# Learned estimates of DFT results for real and hypothetical materials (not first-principles results)

According to ML-r²SCAN, CsAgSe (Pnma) has an ε_inf of 4.04.